Surrogate-model predictions for real and hypothetical materials:

SiGe(100) contacted by Ta5Si3 by ML-r2SCAN with HSE06 band edges (remark: this method failed a lab check) → n-type barrier height 0.65 eV
diamond(100) contacted by LaGa2 by ML-r2SCAN with HSE06 band edges (remark: this method failed a lab check) → n-type barrier height 4.24 eV